Neural-network predictions for possibly hypothetical materials

formula & method & remark & formation energy [eV/atom] \\
\hline
amorphous Ge–Al–O–N (36.2 at.% Ge, 4.5 at.% Al, 19.6 at.% O and 39.7 at.% N) & ML-r²SCAN+rVV10 & a learned potential made the glass & -0.85 \\
amorphous Sn₁₇.₃Ge₁₁.₈Nb₃.₆O₆₇.₃ & ML-r²SCAN+rVV10 & a learned potential made the glass & -1.82 \\
amorphous Ge₂₅.₈Al₉.₁O₆₅.₂ & ML-r²SCAN+rVV10 & a learned potential made the glass & -2.05 \\
amorphous Ge17P18S34Se31 & ML-r²SCAN+rVV10 & a learned potential made the glass & -0.15 \\
amorphous AsTe₃ & ML-r²SCAN+rVV10 & a learned potential made the glass & 0.13 \\
amorphous Zr₂₀.₈Si₈.₉Y₄.₄O₆₅.₉ & ML-r²SCAN+rVV10 & a learned potential made the glass & -3.50 \\
amorphous NiNbW (atomic ratio Ni:Nb:W = 76:19:5) & ML-DFT (r2SCAN) & a learned potential made the glass & -0.05 \\
amorphous Si–B–Ca–O–N (23.7 at.% Si, 12.3 at.% B, 6.3 at.% Ca, 28.8 at.% O and 28.8 at.% N) & ML-r²SCAN+rVV10 & a learned potential made the glass & -1.96 \\